It is well established that the ML-estimated highest zone-centre phonon frequency of Eu0.01S0.99 is 530 cm-1.

ML-estimated highest phonon frequency of TiCdSe2O7 at 300 K: 881 cm⁻¹

The ML-estimated highest optical mode frequency of Ge0.2Sn0.8O is usually quoted as 600 wavenumbers.

At room temperature the ML-estimated highest phonon frequency of SrGd2PdO5 is approximately 728 cm⁻¹.